Values estimated by a neural network for possibly hypothetical materials.

Y6Bi3SbSe2 in C2/m by ML-r2SCAN+rVV10 → minimum plasma frequency 3.62 eV
La2RuAuSn in P21/m by ML-r²SCAN → minimum plasma frequency 2.08 eV
Sc3Ge5 in Fdd2 by ML-r²SCAN → minimum plasma frequency 2.44 eV
Sr4PdIn in C2/c by ML-r²SCAN → minimum plasma frequency 1.72 eV
V2Ni in I4/mmm by ML-r²SCAN → minimum plasma frequency 4.14 eV
Cr3Rh2 in I4/mcm by ML-r²SCAN → minimum plasma frequency 2.61 eV
CaPt5Ga2 in Immm by ML-r²SCAN → minimum plasma frequency 3.83 eV
Ca2Zn8Pd7 in P-31m by ML-r²SCAN → minimum plasma frequency 4.17 eV